Approximate values: calculated results with some random noise added.

The value we adopt for the approximate hybrid DFT (HSE06) association energy for E_F at midgap (energy cost of separating the pair) of the Sc(Mg)–Ga(Mg) complex in MgO is about -0.21 eV.
Q: What is the approximate hybrid DFT (HSE06) association energy for Pt(Si)^- + Se(Si)^+ → (Pt(Si)–Se(Si))^0 (energy cost of separating the pair) for Pt on Si's site next to Se on Si's site in diamond cubic Si (Fd-3m)? A: 1.40 eV.
This section concerns B on Si's site next to a vacancy of O in HfSiO4 (I41/amd), whose association energy for E_F at the VBM (energy cost of separating the pair) in approximate hybrid DFT (HSE06) is about 1.2 eV.
For Cu on Zn's site next to Sn on Zn's site in wurtzite ZnO (P63mc), the approximate hybrid DFT (HSE06) association energy for E_F at midgap (energy cost of separating the pair) is about 0.23 eV.
Within the approximate hybrid DFT (HSE06) approximation, the association energy for Mg(C)^2- + V(C)^2- → (Mg(C)–V(C))^4- (energy cost of separating the pair) for the V(C)–Mg(C) complex in C (Fd-3m) (remark: Mg_C–v_C(-4) may not be converged) takes the value about 6.1 eV.
Result for the Si(C)–N(C) complex in 4H-SiC, approximate hybrid DFT (HSE06) level, association energy for E_F at the VBM (energy cost of separating the pair): -0.6 eV.
For reference, the approximate PBE0 association energy for Zr(Y)^- + Zr(Y)^0 → (Zr(Y)–Zr(Y))^- (energy cost of separating the pair) for the Zr(Y)–Zr(Y) complex in C-type Y2O3 is about 0.34 eV.
Checked the approximate hybrid DFT (HSE06) association energy for E_F at the CBM (energy cost of separating the pair) for the Sb(Sn)–F(O) complex in rutile SnO2 and got about -0.7 eV.
Method: approximate hybrid DFT (HSE06); property: association energy for E_F at the CBM (energy cost of separating the pair); structure: the Li(Zn)–Li(Zn) complex in ZnO (remark: Li_Zn probably holds its hole too weakly here); value: -0.8 eV.
For the association energy for Ba(Hf)^2- + Sc(Hf)^- → (Ba(Hf)–Sc(Hf))^3- (energy cost of separating the pair) for the Sc(Hf)–Ba(Hf) complex in baddeleyite-type HfO2, the approximate DFT (r2SCAN) value is about -0.30 eV.
Going by approximate hybrid DFT (HSE06), the association energy for V(O)^0 + V(O)^0 → (V(O)–V(O))^0 (energy cost of separating the pair) for a vacancy of O next to a vacancy of O in HfZrO4 (Pc, an ordered alloy) should be -0.03 eV.
With approximate hybrid DFT (HSE06), the association energy for E_F at midgap (energy cost of separating the pair) for Al on Ga's site next to interstitial N in wurtzite GaN (P63mc) is about -0.13 eV.
